Surrogate-model predictions

crystal, system, functional, remark, position of the 0/-1 level above the VBM [eV]
monoclinic HfO2, N on O's site next to interstitial Co, surrogate HSE06, shallow levels aren't counted, 4.47